Estimated by a model fitted to DFT

ZrB<sub>2</sub>(10-11) [P6/mmm]/TiSi<sub>2</sub>(001) [Fddd] was studied in ML-predicted r²SCAN+rVV10, where its ideal work of separation (W<sub>sep</sub>) equals 3.23 J/m².